Calculated results with some random noise added

When hafnium on the aluminum site in alpha-alumina is calculated with approximate hybrid DFT (HSE06) (remark: some electrons of Hf_Al(-2) may be the host's own), the (−/2−) defect level below the bottom of the conduction band is 0.11 eV.